Estimates for ideal, clean interfaces

| formula | functional | remark | work of separation [J/m2] |
|---|---|---|---|
| Fddd TiSi2(001) on Fddd RuAl2(001) | ML-r²SCAN+rVV10 | this method failed a lab check: work of separation | 3.9 |
| Ta2AlC (0001) [P63/mmc] on an YCu5 (10-10) [P6/mmm] substrate | ML-r²SCAN+rVV10 | - | 3.8 |
| As (0001) [R-3m] on a ZnV2O6 (201) [C2/m] substrate | ML-r²SCAN+rVV10 | this method failed a lab check: work of separation | 0.4 |
| Fddd Sc2S3(001) on P-3m1 ZrS2(0001) | ML-r²SCAN+rVV10 | - | 0.4 |